Estimates, from a fitted model

# ML-estimated atomic volume [Å³]; ML-estimated shear modulus G [GPa]; ML-estimated elastic modulus [gigapascals]; ML-estimated bulk modulus [gigapascals]
Y6Li2RbBrO10, 15.2, 49.2, 124, 94
NdGeAg, 22, 48.5, 122, 84
Li0.4AlAg0.6Se2, 24, 18.3, 49.4, 52
KCs3PO4, 22, 11.3, 29.7, 30.7
K6Mn2Te3Se6O22, 16.5, 18.1, 44.8, 36.6
Ir6Ba2O11, 12.8, 60, 159, 173
LiBrO2 [Imm2], 14.9, 12.8, 33.4, 24.7
SrSm2ZnO5, 13.9, 66, 163, 127
KEuSi8Ag2O24, 14.9, 24.6, 61, 43.5
Zr2TlCoBr11, 31, 7.7, 19.8, 13.3
Sb2Se7Cl8, 30, 6.5, 16.8, 12.7
MnSmAsSe6, 25, 18.5, 46.8, 40.7
H8O2SeS2N4Cl2, 12.6, 6.4, 16.4, 14.2
Ru4Sr7Cl2O15, 15.4, 38.4, 101, 94
FeTl3Br5, 32, 7.7, 20.1, 18.3
IrCuSO6H2, 10.4, 27.7, 73, 64